Machine-learning estimates, not calculations

ML-estimated r2SCAN+rVV10 gives P63/mmc Mg(10-10) on R-3 CrBr3(0001) (remark: this method failed a lab check: work of separation) a work of separation of 0.27 J/m².

ML-estimated r2SCAN+rVV10 predicts that the orthorhombic Mg₂SiO₄(100)/orthorhombic SrCaSi(100) interface has a work of separation of 1.3 J/m².

ML-estimated r2SCAN+rVV10 predicts that the orthorhombic Cu₃Sn(021)/cubic SrF₂(111) interface (remark: this method failed a lab check: work of separation) has a work of separation of 0.38 J/m².

ML-estimated r2SCAN+rVV10 predicts that Ba(110)/rock salt-structured CaO(001) (remark: this method failed a lab check: a work of adhesion's change between two substrates) has a work of separation of 0.42 J/m².